Machine-learning estimates, not calculations

{"formula": "BN", "sg": "F-43m", "case": "P on B's site next to Re on B's site", "xc": "estimated HSE06 hybrid DFT", "remark": "shallow levels aren't counted", "(−1/0) defect level above the top of the valence band [eV]": 5}